Estimates for ideal, clean interfaces

Zn (0001) (P6₃/mmc)/Co₂FeAl (110) (Fm3̄m) interface | estimated r2SCAN+rVV10 | interfacial work of separation 2.5 J/m²
Mo₂N (001) (I4₁/amd)/Y₃Ge₅ (010) (Fdd2) interface | estimated r2SCAN+rVV10 | interfacial work of separation 2.17 J/m²
Bi₃Se₄ (0001) (R3̄m)/MgAu (100) (Pm3̄m) interface | estimated r2SCAN+rVV10 | interfacial work of separation 2 J/m²
V₂MoO₈ (010) (Cmm2)/As₂Te₃ (001) (C2/m) interface | estimated r2SCAN+rVV10 | interfacial work of separation 0.65 J/m²
NdPt₂ (110) (Fd3̄m)/Zr₅Si₃ (101̄0) (P6₃/mcm) interface | estimated r2SCAN+rVV10 | interfacial work of separation 4.12 J/m²
SrS (100) (Fm3̄m)/Na₃As (0001) (P6₃/mmc) interface | estimated r2SCAN+rVV10 | interfacial work of separation 0.51 J/m²
Pm-3n Mo3Si(100) on Pm-3m CuAu3(100) | estimated r2SCAN+rVV10 | interfacial work of separation 3.67 J/m²
ZrB₁₂ (100) (Fm3̄m)/RuAs₂ (010) (Pnnm) interface | estimated r2SCAN+rVV10 (remark: this method failed a lab check: work of separation) | interfacial work of separation 2.38 J/m²